crystal, theory, electron Schottky barrier [eV]
W (110) bonded to MoO3 (100), ML-r²SCAN+rVV10 with HSE06 band edges, 0.35
Ga(010) on CdF2(111) (fluorite structure), ML-r²SCAN+rVV10 with HSE06 band edges, 0.26
Al(001) on YF3(001) (β-YF3 structure), ML-r²SCAN+rVV10 with HSE06 band edges, 3.52
Ni (001) bonded to CaZrO3 (001), ML-r²SCAN+rVV10 with HSE06 band edges, 1.85
CuPd(110) on BaF2(110) (fluorite structure), ML-r²SCAN+rVV10 with HSE06 band edges, 4.18
Cu (111) bonded to CdF2 (110), ML-r²SCAN+rVV10 with HSE06 band edges, 0.92
K (110) bonded to LaScO3 (001), ML-r²SCAN+rVV10 with HSE06 band edges, 1.51
La (111) bonded to MgWO4 (−111), ML-r²SCAN+rVV10 with HSE06 band edges, 0.57
Pb (001) bonded to YTaO4 (−111), ML-r²SCAN+rVV10 with HSE06 band edges, 1.49
Bi (0001) bonded to InTaO4 (010), ML-r²SCAN+rVV10 with HSE06 band edges, 2.14
Al(111) on ZrO2(111) (baddeleyite structure), ML-r²SCAN+rVV10 with HSE06 band edges, 0.95
Cu (001) bonded to KTaO3 (110), ML-r²SCAN+rVV10 with HSE06 band edges, -0.38